Estimated by a model fitted to DFT

- zinc blende AlAs, (Cl_As + Zr_Al) complex: ML-predicted HSE06 (remark: shallow levels aren't counted) transition level above valence band (+3/+2) 0.69 eV
- monoclinic HfO2 (P2_1/c), (Nb_Hf + W_Hf) complex: ML-HSE06 binding energy (positive if they attract) (Nb_Hf(0) + W_Hf(0) → Nb_Hf–W_Hf(0)) 0.05 eV
- yttrium oxide Y2O3 (Ia-3), interstitial nickel (Ni_i) diffusion, bixbyite, charge state +1: ML-predicted HSE06 migration barrier 0.95 eV
- hexagonal BN, (Ba_B + F_N) complex: ML-HSE06 (remark: shallow levels aren't counted) transition level above valence band (+1/0) 3.91 eV
- diamond-cubic Ge, (K_Ge + P_Ge) complex: ML-estimated HSE06 binding energy (positive if they attract) (K_Ge(-2) + P_Ge(+1) → K_Ge–P_Ge(-1)) 1.45 eV
- monoclinic ZrO2, (C_O + Fe_i) complex: surrogate HSE06 binding energy (positive if they attract) (C_O(-2) + Fe_i(+1) → C_O–Fe_i(-1)) 1.22 eV
- scandium oxide Sc2O3 (Ia-3), interstitial cobalt (Co_i) diffusion, bixbyite, charge state +1: ML-predicted r2SCAN migration barrier 1.36 eV
- rutile TiO2, (Nb_Ti + Cr_i) complex: ML-predicted HSE06 (remark: shallow levels aren't counted) transition level below conduction band (+1/0) 0.24 eV
- zinc-blende SiGe (F-43m), O on Ge's site next to Y on Si's site, an ordered alloy: ML-HSE06 binding energy (positive if they attract) (between neutral defects) 2.45 eV
- 3C-SiC (F-43m), Cr on Si's site next to P on Si's site: ML-HSE06 binding energy (positive if they attract) (Cr_Si(0) + P_Si(+1) → Cr_Si–P_Si(+1)) 0.09 eV
- aluminum oxide Al2O3 (R-3c), interstitial magnesium (Mg_i) diffusion, corundum, charge state 0: estimated HSE06 migration barrier 1.78 eV
- hafnium zirconium oxide HfZrO4 (Pc), (V_Zr + V_Zr) complex, ordered alloy structure: estimated HSE06 binding energy (positive if they attract) (v_Zr(-2) + v_Zr(-2) → v_Zr–v_Zr(-4)) 1.02 eV
- diamond cubic Si (Fd-3m), (Bi_Si + Co_i) complex: surrogate HSE06 binding energy (positive if they attract) (Bi_Si(0) + Co_i(0) → Bi_Si–Co_i(0)) 0.24 eV
- hexagonal La2O3 (P-3m1), Ti on La's site next to interstitial F: estimated HSE06 (remark: shallow levels aren't counted) transition level below conduction band (0/-1) 1.28 eV
- calcium fluoride CaF2 (Fm-3m), interstitial gallium (Ga_i) diffusion, fluorite-type, charge state +1: ML-HSE06 migration barrier 1.13 eV
- sinoite (Si2N2O), (F_O + Sc_Si) complex: ML-predicted HSE06 binding energy (positive if they attract) (F_O(+1) + Sc_Si(-1) → F_O–Sc_Si(0)) 1.84 eV
- B1 MgO, (S_O + Se_O) complex: ML-HSE06 binding energy (positive if they attract) (S_O(0) + Se_O(+2) → S_O–Se_O(+2)) 1.11 eV
- cassiterite (SnO2), (As_Sn + P_O) complex: estimated HSE06 binding energy (positive if they attract) (As_Sn(+1) + P_O(+1) → As_Sn–P_O(+2)) 1.1 eV
- gallium phosphide GaP (F-43m), interstitial sulfur (S_i) diffusion, zinc-blende, charge state 0: ML-HSE06 migration barrier 1.16 eV
- α-quartz SiO2 (P3221), Na on Si's site next to S on O's site: ML-predicted HSE06 (remark: shallow levels aren't counted) transition level below conduction band (+1/-1) 5.04 eV
- Pt (Fm-3m), diffusion of the Cd_Pt-V_Pt complex, fcc: ML-estimated r2SCAN migration barrier 1.59 eV
- ZrSiO4 (I41/amd), N on O's site next to interstitial Cu: ML-HSE06 (remark: shallow levels aren't counted) transition level above valence band (+3/+2) 0.7 eV
- wurtzite GaN (P63mc), interstitial Be next to interstitial H: ML-predicted HSE06 binding energy (positive if they attract) (between neutral defects) 2.79 eV
- 2H-AlN, (La_Al + Zr_Al) complex: surrogate HSE06 binding energy (positive if they attract) (between neutral defects) 0.29 eV
- zinc oxide ZnO (P6_3mc), interstitial fluorine (F_i) diffusion, wurtzite, charge state +1: estimated r2SCAN migration barrier 1.23 eV
- zinc blende InP, (I_P + S_P) complex: ML-HSE06 binding energy (positive if they attract) (between neutral defects) 0.03 eV
- β-Ga2O3 (C2/m), Mg on Ga's site next to interstitial Cr: ML-predicted HSE06 (remark: shallow levels aren't counted) transition level below conduction band (+2/+1) 2.35 eV
- tetragonal SrTiO3, (Li_Sr + Na_Sr) complex: ML-HSE06 (remark: shallow levels aren't counted) transition level above valence band (0/-2) 0.46 eV
- NiSi2 (Fm-3m), Sn migration by the vacancy mechanism, fluorite-type, on Ni's site, paired with a vacancy of Ni: ML-r2SCAN migration barrier 3.54 eV
- indium gallium zinc oxide InGaZnO4 (P2/m), (Mg_In + W_In) complex, ordered alloy structure: surrogate HSE06 (remark: shallow levels aren't counted) transition level above valence band (+2/+1) 2.4 eV
- tin oxide SnO (P4/nmm), diffusion of the Br_O-V_O complex, tetragonal, charge state +1: ML-estimated HSE06 migration barrier 2.15 eV
- zinc blende CdTe, (Br_Te + Cr_i) complex: ML-predicted HSE06 binding energy (positive if they attract) (Br_Te(+1) + Cr_i(+2) → Br_Te–Cr_i(+3)) -0.48 eV